Values estimated by a neural network for possibly hypothetical materials.

According to ML-r²SCAN, a ZrSi₃/Al₂O₃ gate stack (remark: a learned potential made the glass; this method failed a lab check) has an effective work function of 4.05 eV.
According to ML-r²SCAN, crystalline MoAlC2 on amorphous Al2O3 with 4.5 O/nm² between them (remark: a learned potential made the glass; this method failed a lab check) has an effective work function of 4.16 eV.
At the ML-r²SCAN level, a CuRe/HfO₂ gate stack (remark: a learned potential made the glass; this method failed a lab check) shows an effective work function of 4.01 eV.
At the ML-r²SCAN level, AlSn on amorphous HfO2 (remark: a learned potential made the glass; this method failed a lab check) shows an effective work function of 3.61 eV.
At the ML-r²SCAN level, a NiPt/HfO₂ gate stack (remark: a learned potential made the glass; this method failed a lab check) shows an effective work function of 4.81 eV.
At the ML-r²SCAN level, Mg on amorphous Al2O3 with 2 O/nm² between them (remark: a learned potential made the glass; this method failed a lab check) shows an effective work function of 3.27 eV.
At the ML-r²SCAN level, a BiGa/Al₂O₃ gate stack, interfacial oxygen 2 nm⁻² (remark: a learned potential made the glass; this method failed a lab check) shows an effective work function of 4.53 eV.
According to ML-r²SCAN, largely disordered NbTl on amorphous Al2O3 with 7 O/nm² between them (remark: a learned potential made the glass; this method failed a lab check) has an effective work function of 4.80 eV.
At the ML-r²SCAN level, a La₃Ta/Al₂O₃ gate stack (remark: a learned potential made the glass; this method failed a lab check) shows an effective work function of 3.40 eV.
At the ML-r²SCAN level, a crystalline Ti₃MoC₄/HfO₂ gate stack (remark: a learned potential made the glass; this method failed a lab check) shows an effective work function of 4.34 eV.
At the ML-r²SCAN level, a crystalline NbZr/ZrO₂ gate stack (remark: a learned potential made the glass; this method failed a lab check) shows an effective work function of 3.65 eV.
At the ML-r²SCAN level, Ta3In on amorphous Al2O3 (remark: a learned potential made the glass; this method failed a lab check) shows an effective work function of 4.02 eV.